CsLuMgTe3 (Cmcm, orthorhombic), (001) surface plane
functional: ML-r²SCAN
surface energy per unit area: 0.3 J/m2

Fe5Pt7 (P4/mmm), (112) surface
functional: ML-r²SCAN
surface energy per unit area: 2.0 J/m2